Estimated by a model fitted to DFT

Pm$\bar{3}$m SrZrO$_{3}$(110)/P$\bar{4}$m2 AlInAs$_{2}$(112) [zincblende (110)] interface by ML-r2SCAN+rVV10 => work of separation 1.54 J/m²
P21/c Ca3WO6(010) on P21/c Sr2B2O5(001) by ML-r2SCAN+rVV10 => work of separation 1.27 J/m²
Fm$\bar{3}$m Co(110)/R$\bar{3}$c AlF$_{3}$(11$\bar{2}$0) interface by ML-r2SCAN+rVV10 (remark: this method failed a lab check: work of separation) => work of separation 0.5 J/m²
C2/c Y$_{2}$SiO$_{5}$(10$\bar{1}$)/Pnma YF$_{3}$(010) interface by ML-r2SCAN+rVV10 => work of separation 1.01 J/m²
P6$_{3}$/mmc Re(10$\bar{1}$0)/P4$_{2}$/mnm ZnF$_{2}$(110) interface by ML-r2SCAN+rVV10 (remark: this method failed a lab check: work of separation) => work of separation 1.19 J/m²
Pnma Ir$_{3}$Si$_{4}$(100)/P$\bar{3}$m1 Ni$_{2}$In$_{3}$(0001) interface by ML-r2SCAN+rVV10 => work of separation 2.53 J/m²
Fm$\bar{3}$m HfN(100)/R$\bar{3}$ Y$_{6}$WO$_{12}$(10$\bar{1}$1) interface by ML-r2SCAN+rVV10 (remark: this method failed a lab check: work of separation) => work of separation 1.91 J/m²
P6$_{3}$/mmc MoTe$_{2}$(0001)/Pnma Bi$_{2}$S$_{3}$(100) interface by ML-r2SCAN+rVV10 => work of separation 0.24 J/m²
P4$_{2}$/mnm CrO$_{2}$(110)/Cmce CoGe$_{2}$(110) interface by ML-r2SCAN+rVV10 => work of separation 2.01 J/m²
Pnma Ni$_{3}$B(010)/Pnnm CaBr$_{2}$(010) interface by ML-r2SCAN+rVV10 (remark: this method failed a lab check: work of separation) => work of separation 1.07 J/m²
Immm Nb$_{3}$B$_{4}$(001)/Pm$\bar{3}$m LaZn(110) interface by ML-r2SCAN+rVV10 => work of separation 3.25 J/m²
C2/m TiO(20-1) on Fm-3m MgO(100) by ML-r2SCAN+rVV10 (remark: this method failed a lab check: work of separation) => work of separation 2.24 J/m²
Pnma FeB(210) on P21/m ZrTe3(001) by ML-r2SCAN+rVV10 => work of separation 0.91 J/m²
Fm$\bar{3}$m HoN(100)/Fm$\bar{3}$m NaF(100) interface by ML-r2SCAN+rVV10 => work of separation 0.55 J/m²
Fm$\bar{3}$m NbN(100)/I$\bar{4}$ Ni$_{3}$P(110) interface by ML-r2SCAN+rVV10 => work of separation 2.43 J/m²
P4$_{2}$/mnm ZnF$_{2}$(100)/I4/mmm Ba$_{3}$In$_{2}$O$_{6}$(001) interface by ML-r2SCAN+rVV10 => work of separation 0.72 J/m²